Task: estimate the ML-r2SCAN on a learned potential's paths result for Mg migration by the vacancy mechanism in MgPbO3 in P21/c (charge: 2, path: the easiest).
Answer: E_mig 1.83 eV

Q: What does an ML model of a dielectric-dependent hybrid+SOC give for the BaSnₓGe₁₋ₓO₃ (x = 0.5)/strontium stannate heterojunction on SrTiO₃(001) (remark: this method failed a lab check)?
A: The Ev(BaSn₀.₅Ge₀.₅O₃) - Ev(SrSnO₃) is 0.54 eV.

Task: estimate the ML-r2SCAN+rVV10 result for technetium(101̄0) (P6₃/mmc) on calcium oxide (100) (Fm3̄m) (remark: this method failed a lab check).
Answer: ideal work of separation 1.26 J/m²

Task: estimate the ML-HSE06 result for the (101̄) face of NaNb₃O₈ in P2₁/c (from the bulk band edges).
Answer: ionisation energy 8.91 eV

Q: What does ML-r2SCAN+rVV10 give for the (116) surface of Co6SiP2 in I4/mmm?
A: The surface energy is 2.13 J/m².

Task: estimate the ML-LDA result for the neutral V_B defect in Ba₁₃B₆₆ in P4/mmm (B-rich).
Answer: energy of formation 3.28 eV

Q: What does ML-r2SCAN+rVV10 give for barium titanate (100) (Amm2) on lanthanum nitride (100) (Fm3̄m) (remark: this method failed a lab check)?
A: The ideal work of separation is 2.50 J/m².

Task: estimate the ML-r2SCAN result for the (202̄1) face of Be₁₉SiS₁₉ in P3.
Answer: ionisation energy 4.85 eV

Task: estimate the ML-r2SCAN result for TbPt4B in P6/mmm (remark: 4f levels left out).
Answer: predicted band-gap energy 0.00 eV

Task: estimate the ML-r2SCAN result for Co₀.₇₆Si₀.₁₂P₀.₁₂ metallic glass (remark: a learned potential made the glass).
Answer: density 7.89 g/cc

Q: What does ML-r2SCAN give for Rb₂Cu₂TeS in Pmmn (temperature: 300)?
A: The average LTC at 300 K excluding isotope scattering, from r2SCAN Boltzmann transport calculations is 0.75 W/(m K).

Task: estimate the ML-r2SCAN+rVV10, without spin-orbit coupling, averaged at 300 K, over all directions result for K4Au2BiSb in Amm2.
Answer: average effective mass of holes 1.54 m₀

Q: What does ML-r2SCAN+rVV10 give for a stack of two GaSiTe₃ monolayers (remark: this method failed a lab check)?
A: The W_sep is 0.271 J/m².

Task: estimate the ML-r2SCAN result for the (110) face of MgBeSe₂ in I4̄2d.
Answer: surface energy 0.51 J/m²

Task: estimate the ML-HSE06+SOC result for GaAs0.875P0.125/AlAs0.75P0.25 on AlP(001) (remark: this method failed a lab check).
Answer: Ev(GaAs₀.₈₇₅P₀.₁₂₅) - Ev(AlAs₀.₇₅P₀.₂₅) 0.69 eV

Task: estimate the ML-r2SCAN+rVV10 result for the (101) face of SrSc₂Se₄ in Pnma (from the bulk band edges).
Answer: ionisation energy 5.85 eV

Q: What does an ML model of the study of a defect (r2SCAN, against HSE06's band edges) give for the Ge_Al defect in InAlN₂ in Pmc2₁ (remark: further charges may be stable)?
A: The defect formation energy E_f (EF at midgap, most favorable chemical potentials) is -0.68 eV.

Q: What does ML-r2SCAN give for Ca2Pd3Si in R-3m?
A: The formation energy from the elements is -0.80 eV atom⁻¹.

Task: estimate the ML-r2SCAN+rVV10 result for SrPd₅(112̄1) (P6/mmm) on SrMg₂Sb₂(0001) (P3̄m1) (remark: this method failed a lab check).
Answer: ideal work of separation 2.16 J/m²

Q: What does ML-DD-RSH-CAM with spin-orbit coupling give for Y₃(C₆N₉)(CN₂)₃ in C2/m?
A: The predicted band-gap energy is 4.38 eV.

Task: estimate the ML-r2SCAN result for Ba₂Pd₄GaAs₃ in P4̄m2.
Answer: shear modulus 29.9 GPa

Q: What does an ML model of a dielectric-dependent hybrid+SOC give for the KₓNa₁₋ₓTaO₃ (x = 0.5)/BaₓPb₁₋ₓTiO₃ (x = 0.5) heterojunction on Ba₀.₅Pb₀.₅SnO₃(001) (remark: this method failed a lab check)?
A: The Ec(Ba₀.₅Pb₀.₅TiO₃) - Ec(K₀.₅Na₀.₅TaO₃) is -0.39 eV.

Q: What does ML-r2SCAN+rVV10 give for the neutral V_S defect in BaMgS₂ in Pnma (S-rich)?
A: The energy of formation is 4.47 eV.

Task: estimate the ML-r2SCAN result for Mg₂GaVN₄ in Pbca.
Answer: shear modulus 69 GPa